Surrogate-model predictions

monoclinic HfO2, complex of Y in place of one Hf atom and an extra, interstitial Mn atom by ML-HSE06 => stabilization energy of the pair in Y_Hf(-1) + Mn_i(+5) → Y_Hf–Mn_i(+4) 1.37 eV